Throughout this document, values are a machine-learned model's estimates of what the named functional would produce, not calculations or measurements. Some random noise has been added.

The estimated HSE06 data give the neutral complex binding energy for a pair of adjacent defects in zinc-blende ZnS comprising P at a site normally held by Zn and one H atom in place of a host S atom as 3.20 eV.
The estimated HSE06 prediction for the defect-pair binding energy of a pair of adjacent defects in Al2O3 (R-3c) comprising the Se-on-O substitution and Ag at a site normally held by Al (remark: all defects neutral) is about 1.5 eV.
If you need the interstitial trapping energy for the B_i defect attached to a vacant site bordered by two B in substitutional positions in Si (Fd-3m) (remark: all defects neutral), estimated HSE06 gives 5.6 eV.
For the relaxed separation energy per unit area of the K(110)-on-calcium hexaboride-type LaB6(111) interface carrying 4.50 ML of B (remark: this method has passed no lab check, and failed one on pairs that react), estimated r2SCAN+rVV10 yields 1.9 J/m2.
Next is La2O3 with Zn at a site normally held by La sitting right next to an interstitial Nb atom (remark: all defects neutral), where estimated HSE06 puts the pair binding energy at about 6.0 eV.
Checked the estimated r2SCAN interfacial work of separation (both surfaces relaxed, impurity retained by the one that binds it more strongly) for the Ti(0001)/ScN(001) (rock salt structure) interface with C at an areal density of 8.9 nm^-2 (remark: not checked against measurements) and got 2.36 J/m².
Estimated r2SCAN predicts the relaxed adhesion energy (work per area to split the interface, minimized over which surface keeps the impurity) for a layer of Zn(0001) on a substrate of rutile-type TiO2(110) with a sheet density of 2.6e14 Cr atoms per cm² sandwiched between them (remark: not checked against measurements) to be 1.0 J/m2.
In this work, the neutral complex binding energy for a complex of an adsorbed Ta atom and the Ta adatom at nearest-neighbour separation in monolayer WSe2 at the estimated HSE06 level is 1.0 eV.
Modelling the interface between Pd(001) and corundum-type Al2O3(11-20) containing a sheet density of 5.6e14 F atoms per cm² (remark: not checked against measurements) with estimated r2SCAN, one finds that the relaxed work of separation (impurity left on the energetically preferred surface) is 2.01 J/m².
Within estimated HSE06, the neutral-pair binding energy (positive when the pair is more stable than its separate neutral parts) for the first-neighbour pair formed by a single W atom replacing Si and substitutional vanadium in silicon comes to about 2.2 eV.
Note that the estimated HSE06 neutral complex binding energy for substitutional Sr on the Sc site adjacent to one Cr atom in an interstitial position in bixbyite Sc2O3 is 4.6 eV.
